Estimates for ideal, clean interfaces

With ML-estimated r2SCAN+rVV10, we obtain for R-3m Y2C(0001) on Fm-3m Au(111) a work of separation of 3.6 J/m².